Estimates, from a fitted model

For each compound: ML-estimated Young modulus [GPa]; ML-estimated linear thermal expansion coefficient [ppm/K]; ML-estimated volume per atom [Å^3]; ML-estimated shear modulus [gigapascals]; ML-estimated volume modulus [gigapascals]
La0.12Ho2.88NbO7: 196 9 13.22 78 139
Sr3MgTi4O12: 256 10 11.46 100 169
Nb0.96Hf0.04C0.87: 442 7.4 11.52 190 278
Ni10GeSb5 [I4/mcm]: 145 14 14.66 54 140
Ba2Cu3: 26.1 21 28.8 10 22.9
Al5Co4Pd: 233 11 12.34 90 167
Si4Au2Br: 69 13 20.2 26 68
La2Si22H21: 51 14 15.90 21 29.2
Pt0.81Rh0.19: 198 9 14.81 74 267
Zr0.26V0.74C: 433 8 10.17 190 257
Y2Cr2C3: 188 9 13.34 72 155
RbCuSe: 49.8 24 26.5 19 34.2
Mn2Ag: 119 15 15.84 47 87
Mn5Si0.42P0.58B2: 277 12 10.14 110 167
Fe3.39Ge0.61N0.86: 192 14 10.94 71 171
Ta0.6V0.4C [Fm-3m, No. 225]: 498 7.5 10.37 210 315